Estimates for ideal, clean interfaces

We ran ML-estimated r²SCAN+rVV10 on face-centered cubic Ag(111) on scheelite-type CaZnF4(101) (remark: this method failed a lab check: work of separation) and found that its ideal work of separation is 0.6 J m-2.
We ran ML-estimated r²SCAN+rVV10 on Pm-3m TbMg(110) on Pnma IrGe(001) and found that its ideal work of separation is 3 J m-2.
We ran ML-estimated r²SCAN+rVV10 on fcc Rh(100) on spinel MgIn2S4(100) (remark: this method failed a lab check: work of separation) and found that its ideal work of separation is 2.4 J m-2.
We ran ML-estimated r²SCAN+rVV10 on hexagonal YB2(11-20) on hexagonal Hf2S(0001) and found that its ideal work of separation is 3.3 J m-2.